Every entry in this file is a machine-learned estimate of what the listed functional would return, not a calculated or measured result. Some random noise has been added.

At the surrogate r2SCAN meta-GGA level, the bulk-to-interface segregation energy for substitutional In on the Ge site at the plane of contact between AuCu and Ge(110) (remark: an idealized interface) is about -0.9 eV.
For reference, the surrogate r2SCAN meta-GGA work of separation after relaxation for Ir(001)/TiN(001) (rock salt type) with Mn at 0.55 monolayer coverage between film and substrate (remark: not checked against measurements) is about 2.7 J m⁻².
In this work, the relaxed work of separation for In(101) in contact with NiSi₂(110) (fluorite type) across an interface containing F impurities at 8.8e14 cm⁻² (remark: not checked against measurements) at the surrogate r2SCAN meta-GGA level is 0.5 J m⁻².
Surrogate HSE06 hybrid DFT pairing energy (isolated defects minus complex) for neutral defects for Te on O's site next to interstitial W in monoclinic ZrO2 (P21/c): -0.1 eV.
This section concerns Os(0001) on Ni₂Si(210) (Co2Si type) with 10.5 H atoms per square nanometre where the two meet (remark: this method has passed no lab check, and failed one on pairs that react), whose work of adhesion (energy per area to part the interface into relaxed surfaces, leaving the impurity where the energy is lower) in surrogate r2SCAN+rVV10 is 2.9 J m⁻².
Note that the surrogate r2SCAN meta-GGA interfacial segregation energy for an interface between Zn and Si(100) containing Ga on a host lattice site (remark: an idealized interface) is -1.1 eV.
For reference, the surrogate r2SCAN meta-GGA segregation energy per dopant atom for the Zn-on-Si substitution sitting between the V₅Si₃ film and the SiGe(110) surface (remark: an idealized interface) is about -1.58 eV.
Applied to interstitial F next to interstitial W in diamond-cubic Ge (Fd-3m), surrogate HSE06 hybrid DFT gives the Eb for neutral pair from neutral constituents (energy cost of separating the pair) as 0.93 eV.
Q: What is the surrogate HSE06 hybrid DFT stepwise interstitial binding energy for a vacancy decorated with four Sn on adjacent substitutional sites in α-Ge after capturing the F_i defect (remark: all defects neutral)? A: 1.36 eV.
Here the interstitial binding energy (relative to the existing neutral cluster and a distant neutral interstitial, positive if bound) for the Mo_i defect held at the TeV complex in α-Ge is given by surrogate HSE06 hybrid DFT as 2.36 eV.
For Sb on Mg's site next to interstitial vanadium in MgO (Fm-3m), the surrogate HSE06 hybrid DFT binding energy of the complex for neutral defects (energy cost of separating the pair) is 3.4 eV.
Within surrogate r2SCAN meta-GGA, the film-substrate work of separation (including relaxation, with the impurity remaining on the surface where it is more stable) for Pt(001) bonded to RuO₂(110) (rutile type) with 1/4 ML of H in between (remark: not checked against measurements) comes to 1.2 J m⁻².
In surrogate r2SCAN meta-GGA, the minimum segregation energy (interface minus semiconductor interior, at the most favourable site) associated with the Ru interstitial at the junction of Pd₂Ge and Si(111) (remark: an idealized interface) is about -2.0 eV.
The predicted E_bind (> 0 is attractive) for neutral defects for Cr on Si's site next to Sr on Ge's site in zinc-blende SiGe (F-43m, an ordered alloy), using surrogate HSE06 hybrid DFT, is 2.5 eV.
Result for a single Al atom replacing Si at the interface of Si(111) with an overlayer of Pb (remark: an idealized interface), surrogate r2SCAN meta-GGA level, segregation energy (negative when the best interface site is more stable than a site inside the semiconductor): -0.6 eV.
